Neural-network predictions for real and hypothetical materials (not first-principles results).

At the ML-DFT (r2SCAN) level, Rh4PdB4 [P-1] shows a bulk modulus B_0 of 235 GPa.
At the ML-DFT (r2SCAN) level, AlZn9CuAg4Ir9 [#65] shows a bulk modulus B_0 of 190 GPa.